Surrogate-model predictions

| compound | method | remark | result |
|---|---|---|---|
| Sr(10-10) [P63/mmc] on InAs(111)A [F-43m] | surrogate r2SCAN+rVV10 | this method failed a lab check: work of separation | interface separation energy 1.9 J m-2 |
| Cu3Ge(001) [Pmmn] on YSi2(101) [I41/amd] | surrogate r2SCAN+rVV10 | - | interface separation energy 2.22 J m-2 |
| Y5Ge3(0001) [P63/mcm] on NiAl(111) [Pm-3m] | surrogate r2SCAN+rVV10 | - | interface separation energy 3.11 J m-2 |
| R-3m Ge4As2Te7(0001) on Fm-3m Cs2PbCl6(110) | surrogate r2SCAN+rVV10 | - | interface separation energy 0.29 J m-2 |
| P6/mmm CoSn(10-10) on Pbam Ru5Si3(010) | surrogate r2SCAN+rVV10 | - | interface separation energy 4.41 J m-2 |
| CdO(100) [Fm-3m] on MgF2(101) [P42/mnm] | surrogate r2SCAN+rVV10 | - | interface separation energy 0.48 J m-2 |
| Si(100) [Fd-3m] on LaCuOS(102) [P4/nmm] | surrogate r2SCAN+rVV10 | - | interface separation energy 1.34 J m-2 |
| V3B2(100) [P4/mbm] on Co2Al9(101) [P21/c] | surrogate r2SCAN+rVV10 | - | interface separation energy 4.22 J m-2 |
| Pd(111) on TaN-terminated TaN(11−21) (ε-TaN type) | surrogate r2SCAN+rVV10 | this method has passed no lab check, and failed one on pairs that react | work of interfacial separation per unit area 3.83 J m-2 |
| ZrH2(101) [I4/mmm] on ScPd3(100) [Pm-3m] | surrogate r2SCAN+rVV10 | - | interface separation energy 2.91 J m-2 |
| NbN(10-11) [P-6m2] on K(100) [Im-3m] | surrogate r2SCAN+rVV10 | - | interface separation energy 0.75 J m-2 |
| Ta2AlC(0001) [P63/mmc] on W(100) [Im-3m] | surrogate r2SCAN+rVV10 | - | interface separation energy 5.71 J m-2 |